Np3Be3Cd12NiAg2O27 [R3m] was studied in ML-r²SCAN shifted to the HSE06 gap, where its zero-frequency electronic birefringence Δn(0) equals 0.091.
rhombohedral C26H18Cs6Mg2O2 [R3] was studied in ML-r²SCAN+rVV10 shifted to the HSE06 gap, where its zero-frequency electronic birefringence Δn(0) equals 0.043.
orthorhombic K3BaCa2Sb2As [Amm2] was studied in ML-r²SCAN+rVV10 shifted to the HSE06 gap, where its zero-frequency electronic birefringence Δn(0) equals 0.063.
AgAl3As2Te2 [P-4m2] was studied in ML-r²SCAN+rVV10 shifted to the HSE06 gap, where its zero-frequency electronic birefringence Δn(0) equals 0.049.
orthorhombic Cr2PN3 [Cmc21] was studied in ML-r²SCAN shifted to the HSE06 gap, where its zero-frequency electronic birefringence Δn(0) equals 0.32.
Within ML-r²SCAN shifted to the HSE06 gap, trigonal Sr2N2S [P-3m1] is found to have a zero-frequency electronic birefringence Δn(0) of 0.223.
monoclinic KLiYCl5 [C2/c] was studied in ML-r²SCAN+rVV10 shifted to the HSE06 gap, where its zero-frequency electronic birefringence Δn(0) equals 0.0191.
Within ML-r²SCAN+rVV10 shifted to the HSE06 gap, trigonal YAgSnSe3 [P3m1] is found to have a zero-frequency electronic birefringence Δn(0) of 0.135.